Predictions of a model fitted to DFT for known or invented materials.

## crystalline Ti<sub>3</sub>LuC<sub>4</sub>/amorphous HfO<sub>2</sub> interface
ML-r2SCAN results
remark: a learned potential made the glass
rigid work of separation: 3.7 J/m²

## crystalline V<sub>3</sub>MoC<sub>4</sub>/amorphous Al<sub>2</sub>O<sub>3</sub> interface
ML-r2SCAN results
remark: a learned potential made the glass
rigid work of separation: 0.8 J/m²

## Sc<sub>3</sub>Co/amorphous ZrO<sub>2</sub> interface
ML-r2SCAN results
remark: a learned potential made the glass
rigid work of separation: 4.4 J/m²

## HfTl/amorphous ZrO<sub>2</sub> interface, interfacial oxygen 2 nm⁻²
ML-r2SCAN results
remark: a learned potential made the glass
rigid work of separation: 3.2 J/m²